Machine-learning estimates, not calculations

## tetragonal SrTiO3, F on O's site next to Ga on Ti's site
surrogate HSE06 results
remark: shallow levels aren't counted
position of the +1/0 level above the VBM: 0.38 eV

## wurtzite GaN, P on Ga's site next to Re on Ga's site
ML-estimated HSE06 results
remark: shallow levels aren't counted
ε(+2/+1) − E_V: 2.09 eV

## bixbyite Y2O3, I_O-Si_Y complex
estimated HSE06 results
remark: shallow levels aren't counted
ε(-2/-3) − E_V: 5.64 eV

## hafnon (HfSiO4), C_O-Y_Si complex
ML-estimated HSE06 results
remark: shallow levels aren't counted
location of ε(+5/+3) above the valence band edge: 2.36 eV

## Hf0.5Zr0.5O2 in hafnia's polar orthorhombic form, with Hf and Zr in alternate (001) planes, S_O substitutional defect in the first coordination shell of Zn at a site normally held by Hf
ML-estimated HSE06 results
remark: shallow levels aren't counted
+6/+4 level, VBM-referenced: 0.65 eV

## baddeleyite-type HfO2, complex of substitutional Si on the O sublattice and Ta in place of one Hf atom
estimated HSE06 results
remark: shallow levels aren't counted
+3/+1 level, VBM-referenced: 2.59 eV

## sapphire (Al2O3), Li on the Al site beside C substituting for Al
ML-HSE06 results
remark: shallow levels aren't counted
location of ε(-3/-5) above the valence band edge: 6.78 eV

## 2H-WSe2 [P63/mmc], nearest-neighbor pair of a Sn_W substitution and oxygen replacing a selenium atom
estimated HSE06 results
remark: shallow levels aren't counted
transition level above valence band (-1/-2): 0.69 eV

## 3C-SiC, K_C-Sb_Si complex
ML-predicted HSE06 results
remark: shallow levels aren't counted
E(+4/+3) − E_VBM: 0.06 eV

## silicon, first-neighbour pair formed by Li at an interstitial site and the Ag-on-Si substitution
surrogate HSE06 results
remark: shallow levels aren't counted
transition level above valence band (+1/0): 0.36 eV

## zinc-blende AlAs [F-43m], K on the Al sublattice directly beside a single Ba atom replacing Al
ML-estimated HSE06 results
remark: shallow levels aren't counted
transition level above valence band (0/-1): 0.8 eV

## cuprite (Cu2O), C on O's site next to interstitial F
surrogate HSE06 results
remark: shallow levels aren't counted
(+1/0) level measured from the valence band maximum: 0.56 eV